Surrogate-model predictions

ZrO2, Mn interstitial [0], tetragonal / ML-estimated HSE06 / migration energy 1.54 eV
4H-SiC, Si-site Y with an adjacent Si vacancy, q = +3 / ML-estimated r2SCAN / kinetic barrier to long-range diffusion 5.03 eV
SiGe, ordered as zinc blende (the real alloy is random), Cu on interstitial sites [-1] / surrogate HSE06 / migration barrier 0.7 eV